Estimates, from a fitted model

compound | ML-estimated highest optical phonon frequency [cm⁻¹]
RhZn3Er10 169
Zr3Ho4O12 776
BaCl 137
PdKRbN2 977
CdCsCO3F 1462
YAsRu 252
SnSb2C2I4 874
VRbN2 966